Properties predicted by machine learning for possibly hypothetical materials (not first-principles results).

ML-r²SCAN+rVV10 with HSE06 band edges run on monolayer WSSe (S side down) on Y(0001) (remark: this method failed a lab check) finished: n-type SBH = 0.61 eV
ML-r²SCAN+rVV10 with HSE06 band edges run on 1L WSi2N4 contacted by tin(100) (remark: this method failed a lab check) finished: n-type SBH = 1.08 eV
ML-r²SCAN+rVV10 with HSE06 band edges run on monolayer antimonene on Mo(100) (remark: this method failed a lab check) finished: n-type SBH = 1.09 eV
ML-r²SCAN+rVV10 with HSE06 band edges run on 1L titanium trisulfide contacted by bismuth(0001) (remark: this method failed a lab check) finished: n-type SBH = 0.24 eV